Surrogate-model predictions

formula & space group & system & method & remark & result \\
\hline
HfO2 & Pca21 & substitutional Sr on the Hf site in the first coordination shell of the Se_O substitutional defect & ML-predicted HSE06 & - & charge-neutral pair binding energy 2.57 eV \\
4H-SiC & - & In_i with charge +3 & ML-r2SCAN & - & diffusion barrier 2.24 eV \\
α-Al2O3 & - & As interstitial [+1] & ML-HSE06 & - & migration barrier 2 eV \\
monoclinic ZrO2 & - & F in place of one O atom paired with a Mn interstitial & surrogate HSE06 & shallow levels aren't counted & transition level below conduction band (+4/+3) 3.46 eV \\
Si & - & defect pair of vanadium at an interstitial site and Cl at an interstitial site & ML-predicted HSE06 hybrid DFT & shallow levels aren't counted & transition level above valence band (+2/+1) 0.43 eV \\
HfZrO4 & Pc & vacancy on the O sublattice directly beside Mg at a site normally held by Zr, an ordered alloy & surrogate HSE06 & shallow levels aren't counted & +2/0 level relative to the VBM 1.04 eV \\
wurtzite GaN & - & H_i-Na_i complex & estimated HSE06 & - & complex binding energy with E_F at mid-gap -0.22 eV \\
bixbyite In2O3 & - & Be on In's site next to P on O's site & ML-HSE06 & - & binding energy evaluated at the conduction band's bottom 0.65 eV \\
diamond & - & nearest-neighbor pair of a P_C substitution and Ga in place of one C atom & ML-estimated HSE06 & - & energy released by the reaction Ga_C(0) + P_C(+1) → Ga_C–P_C(+1) -0.65 eV \\